Rough figures, taken from calculations and perturbed at random

approximate hybrid DFT (HSE06) predicts that a gallium–scandium defect pair (Ga(i)–Sc(Ga)) in wurtzite GaN (remark: Sc_Ga–Ga_i(+3) has rearranged away from the named sites) has an E_bind for Fermi energy at mid-gap (positive = bound) of 1.77 eV. approximate hybrid DFT (HSE06) predicts that a scandium–sulfur defect pair (Sc(Hf)–S(O)) in monoclinic HfO2 in P2_1/c (remark: the host may rearrange around S_O–Sc_Hf(+7); S_O–Sc_Hf(+7) may not be converged; S_O(+8) may not be converged; a level of S_O–Sc_Hf may be missing) has an E_bind for S(O)•••••••• + Sc(Hf)′ → (S(O)–Sc(Hf))••••••• (positive = bound) of 2.46 eV. approximate hybrid DFT (HSE06) predicts that an aluminum–aluminum defect pair (Al(Si)–Al(Si)) in 4H-SiC has an E_bind for Fermi energy at the valence band edge (positive = bound) of 0.29 eV. approximate hybrid DFT (HSE06) predicts that Mg on Ga's site next to Si on Ga's site in β-Ga2O3 in C2/m has an E_bind for neutral pair from neutral constituents (positive = bound) of 4.12 eV. approximate hybrid DFT (HSE06) predicts that Ag on Zn's site next to N on O's site in wurtzite ZnO in P63mc has an E_bind for Ag(Zn)× + N(O)× → (Ag(Zn)–N(O))× (positive = bound) of 1.15 eV. approximate hybrid DFT (HSE06) predicts that a silicon–scandium defect pair (Si(Zr)–Sc(Zr)) in monoclinic ZrO2 (remark: some electrons of Sc_Zr–Si_Zr(-2) may be the host's own) has an E_bind for Sc(Zr)′ + Si(Zr)′ → (Sc(Zr)–Si(Zr))′′ (positive = bound) of 0.6 eV. approximate hybrid DFT (HSE06) gives a sodium–silver defect pair (Na(Zn)–Ag(Zn)) in zinc blende ZnS in F-43m an E_bind for neutral pair from neutral constituents (positive = bound) of 0.89 eV. approximate hybrid DFT (HSE06) predicts that a gallium–fluorine defect pair (Ga(Mg)–F(O)) in MgO in Fm-3m has an E_bind for Fermi energy at the conduction band edge (positive = bound) of 1.1 eV.